Estimates, from a fitted model

ML-estimated formation enthalpy (UIn): -0.13 eV/atom
OK so La3Pa7Te24I16 has an ML-estimated volume per atom of 37.2 Å³/atom.